Machine-learning estimates, not calculations

- monoclinic ZrO2, interstitial Mn [0]: estimated r2SCAN migration energy 2.52 eV
- θ-Al2O3, 1NN complex of a single Sn atom replacing Al with N at a site normally held by O: ML-estimated HSE06 binding energy of the neutral pair 4.02 eV
- GeO2 (P3121), P migration by the interstitial mechanism, α-quartz, charge +1: estimated r2SCAN energy barrier for diffusion (excluding formation) 1.35 eV
- anatase TiO2, Sn at a site normally held by Ti with substitutional Sn on the Ti site as its nearest neighbour: ML-HSE06 pair binding energy for a Fermi level at the conduction band's bottom -0.05 eV
- ZnO (P63mc), B migration by the vacancy mechanism, wurtzite, on Zn's site, paired with a vacancy of Zn, charge -1: ML-r2SCAN energy barrier for diffusion (excluding formation) 2.03 eV
- w-AlN, one O atom in place of a host N atom directly beside an interstitial Ni atom: ML-HSE06 binding energy of the pair in charge state 0 1.05 eV
- silicon, nearest-neighbor pair of interstitial beryllium and nitrogen in place of one silicon atom: ML-HSE06 (remark: shallow levels aren't counted) transition level above valence band (+1/-1) 1.02 eV
- h-BN (P63/mmc), complex of substitutional arsenic on the nitrogen sublattice and an extra, interstitial nickel atom: ML-HSE06 stabilization energy of the pair in As_N(+1) + Ni_i(+1) → As_N–Ni_i(+2) 0.57 eV
- 4H-SiC, diffusing N interstitials [+2]: ML-r2SCAN hopping barrier for long-range diffusion 2.51 eV
- InGaZnO4 (P2/m), Hf_Ga-Si_O complex, an ordered alloy: estimated HSE06 (remark: shallow levels aren't counted) +5/+3 thermodynamic level (from VBM) 1.14 eV
- bixbyite In2O3, complex of S on the O sublattice and a single Ge atom replacing In at nearest-neighbour separation: surrogate HSE06 (remark: shallow levels aren't counted) transition level above valence band (+5/+3) 0.57 eV
- zinc-blende GaP (F-43m), Mo on Ga's site next to interstitial Li: estimated HSE06 (remark: shallow levels aren't counted) transition level above valence band (+2/+1) 0.76 eV
- Ge-I, extra Fe atom between lattice sites adjacent to Ba substituting for Ge: ML-predicted HSE06 binding energy evaluated at the conduction band's bottom 0.66 eV
- c-BAs, Hf_B-Nb_B complex: estimated HSE06 binding energy (positive if they attract) (between neutral defects) 0.28 eV
- monoclinic HfO2, complex of the Nb-on-Hf substitution and Zr occupying one Hf site at nearest-neighbour separation: ML-HSE06 equilibrium binding energy at mid-gap 0 eV
- bulk 2H-MoS2, Ni on Mo's site next to interstitial Fe: ML-HSE06 (remark: shallow levels aren't counted) transition level for +1/0 relative to the VBM 0.09 eV
- orthorhombic Si2N2O, H atom at an interstitial site beside K at a Si site: ML-predicted HSE06 binding energy for K_Si(-3) + H_i(+1) → K_Si–H_i(-2) 3.91 eV
- hexagonal La2O3 (P-3m1), complex of one In atom in place of a host La atom and a single Zr atom replacing La at nearest-neighbour separation: ML-estimated HSE06 (remark: shallow levels aren't counted) transition level above valence band (+1/-1) 4.56 eV
- CaF2 (Fm-3m), complex of Li substituting for Ca and N substituting for F: surrogate HSE06 neutral complex dissociation energy 3.19 eV
- TiC (Fm-3m), Ga hopping via vacancies, rock-salt, on Ti's site, paired with a vacancy of Ti: estimated r2SCAN migration barrier 5.17 eV
- cubic Y2O3, As-on-Y substitution adjacent to one As atom in place of a host Y atom: ML-estimated HSE06 binding energy of the pair in charge state 0 0.99 eV
- zinc-blende GaAs, mobile interstitial W with charge 0: surrogate r2SCAN activation energy for migration 1.28 eV
- zircon, ZrSiO4, As atom occupying a Si site paired with C at a Si site: estimated HSE06 binding energy (positive if they attract) (As_Si(+1) + C_Si(0) → As_Si–C_Si(+1)) 0.17 eV
- zinc-blende InP (F-43m), Cl on the P sublattice and the Fe_In substitutional defect side by side: estimated HSE06 defect-pair binding energy for Cl_P(+2) + Fe_In(-1) → Cl_P–Fe_In(+1) 1.13 eV
- rock-salt MgO, Cu_i interstitial beside a Fe_Mg substitution: estimated HSE06 (remark: shallow levels aren't counted) +2/+1 thermodynamic level (from VBM) 2.74 eV
- Ag, Pt_Ag bound to a nearest-neighbour Ag vacancy, fcc: surrogate r2SCAN migration barrier 1.04 eV
- bulk 2H-WS2, K_W-V_S pair: ML-predicted HSE06 binding energy (attraction positive) for K_W(-1) + v_S(0) → K_W–v_S(-1) 1.75 eV
- wurtzite GaN, Nb_Ga-Zn_Ga complex: surrogate HSE06 charge-conserving binding energy for Nb_Ga(+1) + Zn_Ga(-1) → Nb_Ga–Zn_Ga(0) 0.66 eV
- diamond, interstitial Na atom as a nearest neighbour of the S-on-C substitution: ML-HSE06 binding energy for S_C(+2) + Na_i(+1) → S_C–Na_i(+3) -2.32 eV
- β-Ga2O3 (C2/m), Zn_Ga substitutional defect and the Ge_Ga substitutional defect on neighbouring sites: ML-estimated HSE06 association energy for Ge_Ga(+1) + Zn_Ga(0) → Ge_Ga–Zn_Ga(+1) 0.15 eV
- rhombohedral LaAlO3, interstitial Hf atom with charge +4: surrogate r2SCAN diffusion barrier 2.33 eV
- Hf0.5Zr0.5O2 in hafnia's polar orthorhombic form, with Hf and Zr in alternate (001) planes, P substituting for Hf and the Na_Zr substitutional defect side by side: ML-HSE06 binding energy (positive if they attract) (between neutral defects) 4.73 eV